Estimated by a model fitted to DFT

Calculations on a nickel–carbon defect pair (Ni_W–C_Se) in 2H-tungsten diselenide (P63/mmc) with ML-estimated hybrid DFT (HSE06) yield a binding energy Eb for (C_Se-Ni_W)′′ formed from C_Se′ + Ni_W′ (isolated defects minus complex) of -0.22 eV.